formula  symmetry  system  method  remark  result
Ca3MgSi2O8  C2/c  -  ML-DFT (r2SCAN)  -  effective mass of electrons 0.48 m0
ordered Mg0.25Zn0.75S  P-43m, No. 215  Ni_Mg, in the growth regime where the defect forms most readily  ML-r2SCAN with HSE06 band edges  further charges may be stable  formation energy (EF = Eg/2) 0.38 eV